Estimated by a model fitted to DFT

formula & theory & remark & result \\
\hline
hexagonal La(0001) on top of Nb$_2$C(201) & ML-r2SCAN+rVV10 & - & interface separation energy 3.19 J/m2 \\
interface between Al(001) and NbSi$_2$(11$\bar{2}$1) & ML-r2SCAN+rVV10 & this method has passed no lab check, and failed one on pairs that react & work of interfacial separation per unit area 2.58 J/m2 \\
Co$_2$FeAl(111) on top of TiSi$_2$(001) [Cmcm] & ML-r2SCAN+rVV10 & - & interface separation energy 4.18 J/m2 \\
Al(110) on top of NaInS$_2$(10$\bar{1}$4) & ML-r2SCAN+rVV10 & this method failed a lab check: work of separation & interface separation energy 0.82 J/m2 \\